Estimates, from a fitted model

# ML-estimated volume per atom V₀ [Å³]; ML-estimated bulk modulus [GPa]; ML-estimated shear modulus [GPa]; ML-estimated elastic modulus [GPa]; ML-estimated formation enthalpy [eV/atom]
RbCoF₄ = 15.02, 43, 24.0, 61, -2.52
RbDyZnTe₃ = 34.0, 22, 13.6, 34.0, -1.22
Ir₀.₂₈Cr₀.₇₂O₂ = 9.88, 250, 100, 262, -1.69
Co₂Ho₂Sn = 19.90, 90, 41.4, 112, -0.45
CuV₂TeO₇ = 12.85, 55, 33.0, 81, -1.83
R-3m CaNa2Mg2Si2 = 24.0, 39, 24.7, 58, -0.29
Co₂H₆C₆N₉F = 11.66, 22, 13.2, 33.3, -0.04
Fe₂CuCl₈ = 23.7, 16, 8.5, 22.7, -0.95